Within an ML model of a dielectric-dependent hybrid with spin–orbit coupling, the junction between LaAlₓLu₁₋ₓO₃ (x = 0.5) and BaₓCa₁₋ₓSnO₃ (x = 0.5) on SrTiO₃(001) (remark: this method failed a lab check) is found to have a valence band offset Ev(LaAl₀.₅Lu₀.₅O₃) − Ev(Ba₀.₅Ca₀.₅SnO₃) of 1.09 eV.